Neural-network predictions (not simulated directly):

With ML-r²SCAN+rVV10, we obtain for the SnRbGeSiP3 (001) surface (C2/m) an IP of 3.3 eV.
Calculations on the PbSb2S4 (100) surface (Pnma) with ML-r2SCAN meta-GGA yield an IP of 5.4 eV.
With ML-r²SCAN+rVV10, we obtain for the Cs2Se (132) surface (Fdd2) an IP of 2.6 eV.
With ML-r2SCAN meta-GGA, we obtain for the Nb2GaCaO3N3 (010) surface (Pm) an IP of 5.2 eV.